compound	space group	system	functional	IP [eV]
K4OsO6	R-3c	(10-14) surface, from the bulk band edges	ML-r2SCAN	3.98